ML-r²SCAN+rVV10 with HSE06 band edges predicts that single-layer arsenene contacted by Ca2N (remark: this method failed a lab check) has an electron barrier of 0.56 eV.
ML-r²SCAN+rVV10 with HSE06 band edges gives single-layer MoS2 contacted by CoSi2 (111) (remark: this method failed a lab check) an electron barrier of 0.98 eV.
ML-r²SCAN+rVV10 with HSE06 band edges gives single-layer PbI2 contacted by HfN (100) (remark: this method failed a lab check) an electron barrier of 0.51 eV.
ML-r²SCAN+rVV10 with HSE06 band edges gives single-layer GaSe contacted by Au (110) (remark: this method failed a lab check) an electron barrier of 0.81 eV.
ML-r²SCAN+rVV10 with HSE06 band edges predicts that single-layer WSe2 contacted by Re (10-10) (remark: this method failed a lab check) has an electron barrier of 0.75 eV.
ML-r²SCAN+rVV10 with HSE06 band edges gives monolayer GeSe on Ir(100) (remark: this method failed a lab check) an electron barrier of 0.72 eV.
ML-r²SCAN+rVV10 with HSE06 band edges predicts that single-layer HfS2 contacted by Re (0001) (remark: this method failed a lab check) has an electron barrier of 0.32 eV.
ML-r²SCAN+rVV10 with HSE06 band edges predicts that single-layer MoSe2 contacted by Pd (111) (remark: this method failed a lab check) has an electron barrier of 1.01 eV.
ML-r²SCAN+rVV10 with HSE06 band edges gives single-layer MoSe2 contacted by Ir (110) (remark: this method failed a lab check) an electron barrier of 0.89 eV.
ML-r²SCAN+rVV10 with HSE06 band edges predicts that single-layer MoSi2N4 contacted by TaS2 (remark: this method failed a lab check) has an electron barrier of 1.99 eV.
ML-r²SCAN+rVV10 with HSE06 band edges predicts that single-layer SnO contacted by Rh (111) (remark: this method failed a lab check) has an electron barrier of 1.81 eV.
ML-r²SCAN+rVV10 with HSE06 band edges gives single-layer Bi2Se3 contacted by HfSiS (remark: this method failed a lab check) an electron barrier of -0.56 eV.
ML-r²SCAN+rVV10 with HSE06 band edges gives single-layer ZrNCl contacted by Zn (0001) (remark: this method failed a lab check) an electron barrier of 0.20 eV.
ML-r²SCAN+rVV10 with HSE06 band edges gives single-layer WSi2N4 contacted by Ag (100) (remark: this method failed a lab check) an electron barrier of 0.61 eV.
ML-r²SCAN+rVV10 with HSE06 band edges predicts that single-layer MoSi2N4 contacted by graphite (remark: this method failed a lab check) has an electron barrier of 0.98 eV.
ML-r²SCAN+rVV10 with HSE06 band edges predicts that single-layer GaSe contacted by Ru (10-10) (remark: this method failed a lab check) has an electron barrier of 0.97 eV.
ML-r²SCAN+rVV10 with HSE06 band edges predicts that monolayer MoSSe (Se side down) on Ti(11-20) (remark: this method failed a lab check) has an electron barrier of 0.99 eV.
ML-r²SCAN+rVV10 with HSE06 band edges gives single-layer WSi2N4 contacted by NiAl (110) (remark: this method failed a lab check) an electron barrier of 1.64 eV.
ML-r²SCAN+rVV10 with HSE06 band edges gives single-layer phosphorene contacted by Ru (0001) (remark: this method failed a lab check) an electron barrier of 0.51 eV.
ML-r²SCAN+rVV10 with HSE06 band edges predicts that single-layer SnO contacted by Ti2CCl2 (remark: this method failed a lab check) has an electron barrier of 2.63 eV.
ML-r²SCAN+rVV10 with HSE06 band edges gives single-layer BiOI contacted by VTe2 (remark: this method failed a lab check) an electron barrier of 0.05 eV.
ML-r²SCAN+rVV10 with HSE06 band edges predicts that monolayer GeSe on In(001) (remark: this method failed a lab check) has an electron barrier of 0.75 eV.
ML-r²SCAN+rVV10 with HSE06 band edges gives single-layer MoSi2N4 contacted by Ni (111) (remark: this method failed a lab check) an electron barrier of 0.23 eV.
ML-r²SCAN+rVV10 with HSE06 band edges gives single-layer Sb2Te3 contacted by Td-MoTe2 (remark: this method failed a lab check) an electron barrier of 0.32 eV.
ML-r²SCAN+rVV10 with HSE06 band edges predicts that monolayer MoS2 on RhTe2 (remark: this method failed a lab check) has an electron barrier of 0.81 eV.
ML-r²SCAN+rVV10 with HSE06 band edges gives single-layer PtSe2 contacted by Ru (11-20) (remark: this method failed a lab check) an electron barrier of 1.53 eV.
ML-r²SCAN+rVV10 with HSE06 band edges gives single-layer ZrS3 contacted by Tl (10-10) (remark: this method failed a lab check) an electron barrier of 0.05 eV.
ML-r²SCAN+rVV10 with HSE06 band edges gives single-layer GaS contacted by TaSe2 (remark: this method failed a lab check) an electron barrier of 1.95 eV.
ML-r²SCAN+rVV10 with HSE06 band edges predicts that monolayer ZrS2 on VS2 (remark: this method failed a lab check) has an electron barrier of 0.59 eV.
ML-r²SCAN+rVV10 with HSE06 band edges gives single-layer PtTe2 contacted by ZrSiSe (remark: this method failed a lab check) an electron barrier of 0.92 eV.
ML-r²SCAN+rVV10 with HSE06 band edges predicts that single-layer MoSe2 contacted by TaN (100) (remark: this method failed a lab check) has an electron barrier of 0.46 eV.
ML-r²SCAN+rVV10 with HSE06 band edges gives monolayer α-In2Se3 (tetrahedral In down) on NbN(100) (remark: this method failed a lab check) an electron barrier of 0.00 eV.